Surrogate-model predictions

ML-predicted HSE06 run on wurtzite GaN in P63mc, one F atom in place of a host N atom adjacent to an extra O atom between lattice sites finished: complex binding energy for total charge +2 = 0.68 eV
ML-estimated HSE06 run on silicon, Sc substituting for Si paired with the F interstitial at nearest-neighbour distance finished: binding energy (positive if they attract) (Sc_Si(0) + F_i(+1) → Sc_Si–F_i(+1)) = 1.12 eV
ML-predicted HSE06 run on cuprite Cu2O, one Ge atom in place of a host Cu atom directly beside substitutional Be on the Cu site finished: pair binding energy at total charge +1 = 0.22 eV
surrogate HSE06 run on zinc-blende GaAs in F-43m, Al-on-Ga substitution with the Se_As substitutional defect as its nearest neighbour finished: pair binding energy (Al_Ga(0) + Se_As(+1) → Al_Ga–Se_As(+1)) = 0.03 eV
ML-HSE06 run on hexagonal La2O3, Mn replacing a La atom next to a La interstitial finished: binding energy with pair and constituents neutral = 4.98 eV
ML-predicted HSE06 run on cubic Y2O3, H interstitial and a single Mg atom replacing Y side by side finished: binding energy (positive if they attract) (Fermi level at the conduction band's bottom) = -0.27 eV
surrogate HSE06 run on zinc-blende GaSb, Hf_Ga-V_Sb pair finished: binding energy (positive if they attract) (Hf_Ga(+1) + v_Sb(-1) → Hf_Ga–v_Sb(0)) = 0.82 eV
ML-HSE06 run on anatase TiO2 in I41/amd, single Co interstitial immediately neighbouring a vacancy on the O sublattice finished: binding energy of the complex formed via v_O(+2) + Co_i(+1) → v_O–Co_i(+3) = 0.01 eV
ML-HSE06 run on rock-salt MgO, substitutional manganese on the magnesium sublattice paired with substitutional nitrogen on the oxygen sublattice finished: binding energy for all-neutral constituents = 1.52 eV
ML-predicted HSE06 run on α-quartz GeO2 in P3121, Ga on Ge's site next to P on Ge's site finished: binding energy of the 0 complex = 1.04 eV
estimated HSE06 run on CaF2 in Fm-3m, C at a site normally held by F paired with an interstitial F atom at nearest-neighbour distance finished: pair binding energy at total charge -1 = 1.31 eV
ML-predicted HSE06 run on α-Al2O3 in R-3c, Li at an interstitial site and an interstitial Be atom side by side finished: pair binding energy (Be_i(0) + Li_i(-1) → Be_i–Li_i(-1)) = 0.95 eV
estimated HSE06 run on cubic BAs, interstitial Cr beside a C atom occupying an As site finished: binding energy, neutral complex from neutral partners = 2.24 eV
ML-estimated HSE06 run on monoclinic HfO2, Ti_Hf-W_Hf complex finished: binding energy of the complex formed via Ti_Hf(-1) + W_Hf(-1) → Ti_Hf–W_Hf(-2) = -0.13 eV
estimated HSE06 run on hafnon, HfSiO4, first-neighbour pair formed by Fe occupying one Hf site and La on the Si sublattice finished: charge-conserving binding energy for Fe_Hf(0) + La_Si(-1) → Fe_Hf–La_Si(-1) = 1.09 eV
surrogate HSE06 run on β-Ga2O3, complex of an extra, interstitial H atom and a Li_i interstitial finished: fixed-charge binding energy for H_i(+1) + Li_i(+1) → H_i–Li_i(+2) = -0.23 eV
ML-predicted HSE06 run on 2H-WS2 in P63/mmc, Na_W-Ta_W pair finished: complex binding energy for total charge -1 = 0.3 eV
estimated HSE06 run on wurtzite ZnO in P63mc, N on O's site next to Sn on Zn's site finished: binding energy (positive if they attract) (between neutral defects) = 2.73 eV
ML-predicted HSE06 run on bulk hexagonal BN, complex of a Mg atom occupying a B site and W in place of one B atom finished: binding energy (attraction positive) for Mg_B(0) + W_B(+2) → Mg_B–W_B(+2) = 2.31 eV
ML-HSE06 run on 3C-SiC, N-on-Si substitution immediately neighbouring Ga on the Si sublattice finished: stabilization energy of the pair in Ga_Si(-1) + N_Si(+1) → Ga_Si–N_Si(0) = 0.68 eV
surrogate HSE06 run on bixbyite In2O3 in Ia-3, first-neighbour pair formed by Ba at a site normally held by In and Cr at an interstitial site finished: binding energy of the complex formed via Ba_In(-1) + Cr_i(+1) → Ba_In–Cr_i(0) = 0.65 eV
surrogate HSE06 run on 2H-WSe2 in P63/mmc, one I atom in place of a host Se atom in the first coordination shell of one N atom in an interstitial position finished: binding energy (positive if they attract) (between neutral defects) = 1.04 eV
estimated HSE06 run on rhombohedral LaAlO3, interstitial chromium beside phosphorus on the lanthanum site finished: binding energy (attraction positive) for P_La(-2) + Cr_i(0) → P_La–Cr_i(-2) = 2.61 eV
estimated HSE06 run on C in Fd-3m, first-neighbour pair formed by one Ga atom in place of a host C atom and the Ge-on-C substitution finished: equilibrium binding energy at the valence band's top = 1.36 eV
estimated HSE06 run on zinc-blende InP in F-43m, Nb-on-In substitution and substitutional Ta on the In site on neighbouring sites finished: binding energy for Nb_In(+1) + Ta_In(+2) → Nb_In–Ta_In(+3) = -0.49 eV
estimated HSE06 run on zinc-blende ZnS, Se on S's site next to interstitial Zn finished: binding energy (positive if they attract) (Fermi level at the conduction band's bottom) = 0.27 eV
ML-HSE06 run on monoclinic ZrO2 in P21/c, Cr_i defect adjacent to substitutional Li on the Zr site finished: binding energy (Fermi level at the host's own trapped hole's level) = 0.9 eV
ML-HSE06 run on wurtzite AlN, complex of arsenic on the aluminum site and zinc replacing an aluminum atom finished: neutral complex dissociation energy = 2.89 eV
ML-estimated HSE06 run on beta-Si3N4, Fe_Si-Mg_Si pair finished: pair binding energy (Fe_Si(-1) + Mg_Si(-2) → Fe_Si–Mg_Si(-3)) = -1.05 eV
ML-HSE06 run on rutile SnO2 in P42/mnm, complex of a Mo atom occupying a Sn site and Sc replacing a Sn atom finished: binding energy for Mo_Sn(+1) + Sc_Sn(-1) → Mo_Sn–Sc_Sn(0) = 0.71 eV
ML-HSE06 run on HfZrO4 in Pc, Ge_Zr substitutional defect as a nearest neighbour of one Li atom in place of a host Zr atom, an ordered alloy finished: binding energy (positive if they attract) (Ge_Zr(+1) + Li_Zr(0) → Ge_Zr–Li_Zr(+1)) = 0.76 eV
ML-estimated HSE06 run on α-quartz SiO2 in P3221, nearest-neighbor pair of a Li atom at an interstitial site and C at an O site finished: binding energy (positive if they attract) (C_O(0) + Li_i(+1) → C_O–Li_i(+1)) = -0.04 eV